Machine-learning estimates, not calculations

At the ML-predicted DFT-HSE06 level, the Be–Na complex (Be_Hf–Na_Hf) in monoclinic hafnium zirconate (HfZrO₄) (space group Pc) (alloy in an ordered configuration) (remark: shallow levels aren't counted) shows a charge-state transition level (−1/−2) referenced to the VBM of 1.61 eV.

At the ML-predicted DFT-HSE06 level, the F–Ti complex (F_O–Ti_Si) in tetragonal zirconium(IV) silicate (ZrSiO₄) (space group I4₁/amd) shows a pair binding energy for F_O (q = +1) + Ti_Si (q = -1) ⇌ (F_O-Ti_Si) (q = 0) (positive = bound) of 1.02 eV.

At the surrogate DFT-r2SCAN level, Ru diffusing interstitially in polar orthorhombic hafnium(IV) oxide (space group Pca2₁) (doubly positive) shows a migration barrier of 3.11 eV.

At the ML-predicted DFT-r2SCAN level, F migration by the vacancy mechanism in GaAs (space group F-43m) (zinc-blende, on As's site, paired with a vacancy of As, charge +3) shows a migration barrier of 2.31 eV.

According to ML-predicted DFT-HSE06, the Ge–Ni complex (Ge_Al–Ni_Al) in wurtzite aluminium nitride (remark: shallow levels aren't counted) has a charge-state transition level (−1/−2) referenced to the VBM of 5.37 eV.

At the estimated DFT-HSE06 level, the vacancy–Fe complex (V_P–Feᵢ) in zincblende indium monophosphide (space group F4̄3m) (remark: shallow levels aren't counted) shows a charge-state transition level (+2/+1) referenced to the VBM of 0.38 eV.

According to surrogate DFT-HSE06, C on Si's site next to Ca on Si's site in β-Si3N4 (space group P63/m) (remark: shallow levels aren't counted) has a charge-state transition level (−1/−2) referenced to the VBM of 2.19 eV.

According to surrogate DFT-HSE06, the Hf–Ni complex (Hf_Zr–Niᵢ) in m-zirconium(IV) oxide (remark: shallow levels aren't counted) has a charge-state transition level (+2/+1) referenced to the VBM of 2.2 eV.

At the surrogate DFT-HSE06 level, the Te–Zn complex (Te_O–Znᵢ) in wurtzite zinc monoxide shows a pair binding energy for Fermi level at the valence band maximum (positive = bound) of -0.33 eV.

At the surrogate DFT-r2SCAN level, W diffusing interstitially in diamond-cubic elemental silicon (space group Fd3̄m) (net charge 0) shows a migration barrier of 1.97 eV.

According to estimated DFT-HSE06, the Mn–Sn complex (Mn_Mg–Sn_Mg) in cubic magnesium monoxide (MgO) (space group Fm3̄m) has a pair binding energy for Mn_Mg (q = -1) + Sn_Mg (q = 0) ⇌ (Mn_Mg-Sn_Mg) (q = -1) (positive = bound) of 0.65 eV.

According to ML-DFT-HSE06, the Al–O complex (Al_Ga–O_Ga) in monoclinic indium gallium zinc oxide (InGaZnO₄) (space group P2/m) (alloy in an ordered configuration) (remark: shallow levels aren't counted) has a charge-state transition level (+2/+1) referenced to the VBM of 0.52 eV.

At the estimated DFT-r2SCAN level, Co diffusing interstitially in rutile titanium(IV) oxide (space group P4₂/mnm) (net charge 0) shows a migration barrier of 0.56 eV.

According to ML-predicted DFT-HSE06, the B–F complex (B_Si–Fᵢ) in 3C-carborundum (space group F4̄3m) has a pair binding energy for neutral defects (positive = bound) of 3.23 eV.

According to ML-estimated DFT-HSE06, the Zr–vacancy complex (Zr_B–V_B) in h-boron nitride (space group P6₃/mmc) has a pair binding energy for Zr_B (q = 0) + V_B (q = -1) ⇌ (Zr_B-V_B) (q = -1) (positive = bound) of 4.4 eV.

At the ML-estimated DFT-HSE06 level, F on O's site next to Lu on Si's site in α-quartz SiO2 (space group P3221) (remark: shallow levels aren't counted) shows a charge-state transition level (0/−2) referenced to the VBM of 6.51 eV.

According to ML-estimated DFT-HSE06, the Be–Mg complex (Be_Al–Mg_Al) in alpha-aluminum(III) oxide has a pair binding energy for Be_Al (q = 0) + Mg_Al (q = -1) ⇌ (Be_Al-Mg_Al) (q = -1) (positive = bound) of 0.22 eV.

According to ML-estimated DFT-r2SCAN, Zr diffusing interstitially in orthorhombic yttrium(III) fluoride (space group Pnma) (net charge +4) has a migration barrier of 2.33 eV.

At the ML-predicted DFT-HSE06 level, the As–Zr complex (As_Sc–Zr_Sc) in cubic scandium sesquioxide (space group Ia3̄) shows a pair binding energy for As_Sc (q = -2) + Zr_Sc (q = -1) ⇌ (As_Sc-Zr_Sc) (q = -3) (positive = bound) of 0.86 eV.

At the surrogate DFT-HSE06 level, P on Ge's site next to S on Ge's site in diamond-cubic Ge (space group Fd-3m) shows a pair binding energy for neutral defects (positive = bound) of 0.92 eV.

At the surrogate DFT-HSE06 level, the B–Sn complex (B_Si–Sn_Si) in sinoite (disilicon dinitride oxide) (remark: shallow levels aren't counted) shows a charge-state transition level (+1/0) referenced to the VBM of 0.29 eV.

At the ML-predicted DFT-r2SCAN level, Be migration by the interstitial mechanism in AlAs (space group F-43m) (zinc-blende, charge +2) shows a migration barrier of 0.56 eV.

According to ML-DFT-HSE06, the Mo–C complex (Mo_In–Cᵢ) in c-diindium trioxide (remark: shallow levels aren't counted) has a charge-state transition level (+6/+5) under the CBM of 1.7 eV.

According to ML-predicted DFT-HSE06, the C–Fe complex (C_Y–Feᵢ) in cubic yttrium sesquioxide (remark: shallow levels aren't counted) has a charge-state transition level (−1/−2) under the CBM of 1.19 eV.